Q: What does ML-r²SCAN+rVV10 with HSE06 band edges give for selenium-site oxygen in trigonal HfSe2 (No. 164) (at the chemical potential limit most favorable to the defect) (remark: further charges may be stable)?
A: The defect formation enthalpy with the Fermi energy at midgap is 0.6 eV.

Task: estimate the ML-r²SCAN with HSE06 band edges result for magnesium-site gadolinium in low-pressure Mg3BN3 (at the chemical potential limit most favorable to the defect) (remark: further charges may be stable).
Answer: defect formation enthalpy with the Fermi energy at midgap 0.2 eV

Q: What does ML-r²SCAN with HSE06 band edges give for Zr on La's site in NaLaGa4S8 (Fddd) (in the growth that favours it most) (remark: further charges may be stable)?
A: The defect formation enthalpy with the Fermi energy at midgap is 1.1 eV.

Task: estimate the ML-r²SCAN with HSE06 band edges result for aluminum-site palladium in hexagonal La3CdAlS7 (No. 173) (at the chemical potential limit most favorable to the defect) (remark: further charges may be stable).
Answer: defect formation enthalpy with the Fermi energy at midgap 0.9 eV